Predictions of a model fitted to DFT for known or invented materials.

Calculations on a (01-15) slab of Al<sub>3</sub>Pd<sub>4</sub>Zr (space group R-3m, No. 166) with ML-DFT-r2SCAN yield a surface energy of 1.56 J/m2.

Calculations on amorphous B0.7Dy0.3O1.5 on monolayer WSe2 with ML-r2SCAN with hybrid band edges (remark: a learned potential made the glass; this method failed a lab check; 4f levels left out) yield a conduction band offset (B<sub>0.7</sub>Dy<sub>0.3</sub>O<sub>1.5</sub> relative to WSe<sub>2</sub>) of 2.40 eV.

Calculations on Mg<sub>5</sub>La<sub>6</sub>Sb (space group Cmmm, No. 65) with ML-r2SCAN, quasi-harmonic to first order yield an average linear CTE at 300 K (r2SCAN) of 13.9 ×10⁻⁶ K⁻¹.

Calculations on C on O's site in MgGa2O4 (space group Imma) with ML-r2SCAN with HSE06 band edges (remark: further charges may be stable) yield a charge-state transition level (0/-) referenced to the VBM of 3.14 eV.

Calculations on YSb on ZnO(10-10) with ML-DFT-r2SCAN yield a γ<sub>int</sub> of -1.89 J/m2.

Calculations on NiAs2 on ZnO(0001) with ML-r2SCAN with HSE06 band edges (remark: this method failed a lab check) yield a Schottky barrier Φ<sub>n</sub> of -0.11 eV.

With ML-DFT-r2SCAN, we obtain for a dilute Zr solute in Mn (space group I-43m) a solution energy relative to the elemental solute of -0.18 eV.

Calculations on HgMg<sub>2</sub>Te<sub>2</sub>Se (space group Cmc2<sub>1</sub>, No. 36) with ML-r2SCAN+rVV10 yield an average electron effective mass of 0.176 mₑ.

With ML-DFT-r2SCAN, we obtain for Cr<sub>2</sub>Mg<sub>6</sub>Hf<sub>2</sub>Se<sub>10</sub>S (space group P-62m, No. 189) a ΔE<sub>f</sub> of -1.33 eV/atom.

With ML-r2SCAN+U and HSE06, we obtain for TaInMnO<sub>6</sub> (space group P4<sub>2</sub>nm, No. 102) a static k value of 22.9.

With an ML model of a learned potential, we obtain for amorphous 23.4Al<sub>2</sub>O<sub>3</sub>-21.8Y<sub>2</sub>O<sub>3</sub>-38.7SiO<sub>2</sub>-16.1Sc<sub>2</sub>O<sub>3</sub> (mol%) a density of 3.65 g/cm3.

Calculations on an interstitial gallium atom in sodium yttrium carbonate (NaY(CO<sub>3</sub>)<sub>2</sub>) (space group C2/c, No. 15) with an ML model of the study of a defect (r2SCAN, against HSE06's band edges) (remark: further charges may be stable) yield a defect formation enthalpy at mid-gap E<sub>F</sub> under the growth conditions most favourable to the defect of 3.89 eV.

Calculations on SnCaSCl<sub>2</sub> (space group Imm2, No. 44) with ML-r2SCAN+rVV10 yield a ΔE<sub>f</sub> of -1.75 eV/atom.

Calculations on HgGa<sub>6</sub>Sc<sub>5</sub> (space group Immm, No. 71) with ML-DFT-r2SCAN yield a predicted E<sub>g</sub> of 0.00 eV.

Calculations on ZnAl<sub>2</sub>Sr<sub>3</sub> (space group P4/mmm, No. 123) with ML-DFT-r2SCAN yield a predicted E<sub>g</sub> of 0.00 eV.

Calculations on a (010) slab of ordered Sc<sub>0.5</sub>Ga<sub>0.5</sub>N (space group Pmc2<sub>1</sub>, No. 26) with ML-DFT-r2SCAN yield an ionization energy of 4.50 eV.